RhAu3Sb2 (100) (P21/m)
functional: ML-RPBE
adsorption energy of O by RPBE: 1.86 eV

La2ZnAl (110) (Pmm2)
functional: ML-RPBE
adsorption energy of COOH by RPBE: -1.64 eV

Au3Si (001) (Pmmn)
functional: ML-BEEF-vdW, on RPBE's structures
adsorption energy of O by BEEF-vdW: 0.25 eV

Zr2Ni21B6 (Fm-3m), (111) surface
functional: ML-RPBE
adsorption energy of O by RPBE: -0.51 eV

RhGa2 (20-1) (C2/m)
functional: ML-RPBE
adsorption energy of CO by RPBE: -0.86 eV

HAsS (010) (Pca21)
functional: ML-RPBE
adsorption energy of OH by RPBE: 1.20 eV

HgZrMo3O12 (010) (Pna21)
functional: an ML model of the study of adsorption in HSE06+D4 (starting from r2SCAN+rVV10's structures)
adsorption energy of H by HSE06+D4: -0.69 eV

Fe6RhIr5 (201) (Cmmm)
functional: ML-r2SCAN
adsorption energy of CH3 by r2SCAN: 0.25 eV

Hf4ZrMnSb2 (I4/mcm), (211) surface
functional: ML-r2SCAN
adsorption energy of H by r2SCAN: -1.28 eV

chalcopyrite CuFeS2 (100)
functional: an ML model of the study of adsorption in HSE06+D4 (starting from r2SCAN's structures)
adsorption energy of NH3 by HSE06+D4: -1.12 eV

MnCo5Zn4 (110) (P4/mmm)
functional: ML-RPBE
adsorption energy of OH by RPBE: -0.37 eV

RaAuO2 (001) (C2/m)
functional: an ML model of the study of adsorption in HSE06+D4 (starting from r2SCAN's structures)
adsorption energy of S by HSE06+D4: -0.11 eV

Zr2TlB (P63/mmc), (0001) surface
functional: ML-RPBE
adsorption energy of H by RPBE: -1.25 eV

La2Ga3Si2 (001) (C2/m)
functional: ML-RPBE
adsorption energy of CH3 by RPBE: 0.68 eV

TiNb5Ir2 (001) (P-4m2)
functional: ML-RPBE
adsorption energy of H by RPBE: -0.83 eV

V2Co10Ge5Ir3 (01-11) (P-3m1)
functional: ML-r2SCAN
adsorption energy of Cl by r2SCAN: -1.91 eV

Sr4TaTi2RuO12 (P-3m1), (20-21) surface
functional: ML-r2SCAN
adsorption energy of CO by r2SCAN: -2.06 eV

Sc6Sb2S (C2/m), (310) surface
functional: ML-RPBE
adsorption energy of N by RPBE: -3.25 eV

C7H5N (100) (C2/c)
functional: ML-RPBE
adsorption energy of O by RPBE: 1.85 eV

Sr3Cu (010) (Cmcm)
functional: ML-RPBE
adsorption energy of O by RPBE: -2.32 eV

SrCd2O3 (Pmmn), (100) surface
functional: ML-r2SCAN
adsorption energy of H by r2SCAN: -0.19 eV

SrCa3SnSi (R-3m), (0001) surface
functional: an ML model of the study of adsorption in HSE06 (starting from r2SCAN's structures)
adsorption energy of OH by HSE06: -0.95 eV

Cu3MoSe4 (P-43m), (111) surface
functional: an ML model of the study of adsorption in HSE06+D4 (starting from r2SCAN's structures)
adsorption energy of CO by HSE06+D4: -1.34 eV

Li3SbTe4 (100) (P-43m)
functional: ML-RPBE
adsorption energy of H by RPBE: 0.49 eV